Machine-learning estimates for known or invented materials

ML-r2SCAN+rVV10 run on melt-quenched amorphous NbHfOxNy (Nb:Hf = 93:7, O:N = 62:38) (remark: a learned potential made the glass) finished: mass density ρm = 5.25 g cm⁻³
ML-r2SCAN with hybrid band edges run on a-In₂O₃ on an AlGaAs₂ substrate (remark: a learned potential made the glass; this method failed a lab check) finished: CBO (In₂O₃ − AlGaAs₂) = -1.85 eV
ML-HSE06 run on beryllium monoxide (BeO) [P6₃mc, No. 186], Cu atom occupying a Be lattice site (remark: further charges may be stable) finished: (0/+) level relative to the valence band maximum = 1.16 eV
ML-HSE06 + spin-orbit coupling run on Al₀.₈₁₂₅Ga₀.₁₈₇₅As/In₀.₂₅Ga₀.₇₅As interface, strained to GaAs (110) (remark: this method failed a lab check) finished: VBO (Al₀.₈₁₂₅Ga₀.₁₈₇₅As − In₀.₂₅Ga₀.₇₅As) = -0.60 eV
ML-r2SCAN with HSE06's shift run on melt-quenched amorphous In₀.₁₇Hf₀.₁₇Se₀.₆₂S₀.₀₄ (remark: a learned potential made the glass; this method failed a lab check) finished: predicted optical band gap (Tauc) = 1.88 eV
ML-r2SCAN+D3 run on melt-quenched amorphous Ge₀.₀₉Te₀.₉₁ (remark: a learned potential made the glass) finished: ΔEf = 0.10 eV/atom
ML-HSE06 + spin-orbit coupling run on In₀.₈₇₅Al₀.₁₂₅As₀.₂₅P₀.₇₅/AlAs₀.₂₅Sb₀.₇₅ interface, strained to AlP (001) (remark: this method failed a lab check) finished: CBO (AlAs₀.₂₅Sb₀.₇₅ − In₀.₈₇₅Al₀.₁₂₅As₀.₂₅P₀.₇₅) = -0.12 eV
ML-r2SCAN+rVV10 with HSE06 band edges run on ZnSe(100) deposited on AgAlTe₂(101) finished: VBO (ZnSe − AgAlTe₂) = -0.40 eV
ML-r2SCAN run on titanium(IV) carbide (TiC) [P6₃/mmc, No. 194], (202̄1) slab finished: workfunction = 3.78 eV
ML-r2SCAN run on Tl4TiO4 [P-3m1] finished: static εr = 19.2
ML-r2SCAN+rVV10 run on Ge29H29NO8S2 [P1] finished: hole effective mass = 3.8 m_0
an ML model of a learned potential run on melt-quenched amorphous Ge₀.₄₁Si₀.₂₂Sb₀.₁₈Se₀.₁₉ finished: ρ_mass = 4.68 g cm⁻³
ML-r2SCAN run on dilithium metasilicate (Li₂SiO₃) [Cmc2₁, No. 36] finished: electronic dielectric constant = 2.57
an ML model of a dielectric-dependent hybrid + spin-orbit coupling run on Ba₀.₅Pb₀.₅Hf₀.₇₅Ge₀.₂₅O₃/SrHfO₃ interface, strained to SrHf₀.₅Sn₀.₅O₃ (001) (remark: this method failed a lab check) finished: VBO (Ba₀.₅Pb₀.₅Hf₀.₇₅Ge₀.₂₅O₃ − SrHfO₃) = 0.83 eV
ML-r2SCAN run on In3AlP4 [P-43m] (remark: without LO-TO splitting) finished: ω_max(Γ) = 396 1/cm
ML-r2SCAN run on rhodium in aluminum at 500 K finished: ΔG_seg at grain boundaries = -0.51 eV